Estimates from a network trained on simulations for known or invented materials:

With ML-r²SCAN+rVV10, we obtain for phase III KNO₃(11-20) grown on tetragonal NdOBr(001) (remark: this method failed a lab check) a work of separation (WoS) of 0.3 J m⁻².
With ML-r²SCAN+rVV10 with HSE06 band edges, we obtain for P-6m2 TaN(10-10) on P-3m1 La2O3(0001) (remark: this method failed a lab check) a ΦBn of 2.7 eV.
With ML-r2SCAN meta-GGA, we obtain for YIn₃ on O-terminated diamond(111) an interfacial energy of -4.4 J m⁻².
With ML-r2SCAN meta-GGA, we obtain for CuCa₃GeSe₇ [P2₁, no. 4] an ion-clamped dielectric constant of 9.